# A fitted model's guesses for possibly hypothetical materials (not first-principles results)

ML-r2SCAN and HSE06 run on SrAs6Pd7O24 (space group Pm) finished: static dielectric constant ε_0 = 9.1
ML-r2SCAN meta-GGA run on ZrTiMoRh (space group P4mm) finished: enthalpy of formation = -0.47 eV/atom
ML-r2SCAN+rVV10 run on cubic ZnGa2O4 (100) on a rhombohedral AgScO2 (01-12) substrate (remark: this method failed a lab check) finished: W_sep = 1.53 J/m^2
ML-r2SCAN+rVV10 with HSE06 band edges run on Cu (111)/PbF2 (110) finished: electron Schottky barrier = 2.46 eV
ML-HSE06 hybrid DFT run on SnNb2O7 (space group Cccm) finished: estimated VBM–CBM gap = 3.58 eV
ML-r2SCAN+rVV10 run on Ta0.57Hf0.31Si0.12O2.285 glass (remark: a learned potential made the glass) finished: Young's modulus E = 98 GPa
an ML model of a learned potential run on As27Se65Si8 glass finished: density ρ = 3.93 g/cm³
ML-r2SCAN meta-GGA run on SrCu6O4 (space group Pban) finished: estimated VBM–CBM gap = 1.14 eV
ML-r2SCAN+rVV10 with HSE06 band edges run on rhombohedral TlErS2 (0001) with an orthorhombic KAuO2 (011) overlayer (remark: 4f levels left out) finished: barrier height for holes going from the film to the substrate = -2.03 eV
ML-r2SCAN+U+rVV10 run on MnGeSO6 (space group P321) finished: enthalpy of formation = -1.74 eV/atom
ML-r2SCAN meta-GGA run on BaSi3Hg4O11 (space group P-1) finished: electronic contribution to the dielectric constant = 3.75
ML-r2SCAN+rVV10 with HSE06 band edges run on cubic BaO (100) with an orthorhombic Ba3P4 (110) overlayer finished: barrier height for holes going from the film to the substrate = 1.51 eV
ML-r2SCAN, from the Fermi surface run on V4Ir3 (space group P-1) finished: ⟨ω_p⟩ = 3.16 eV
ML-r2SCAN+U run on MgMnO2 (space group P21/m) finished: conduction-band effective mass = 0.35 mₑ
ML-r2SCAN+rVV10 run on Ni2SnB20As3Ru2 (space group P2_1) finished: enthalpy of formation = -0.07 eV/atom
ML-r2SCAN+rVV10 run on Nb0.96La0.04O2.46 glass (remark: a learned potential made the glass) finished: density ρ = 4.24 g/cm³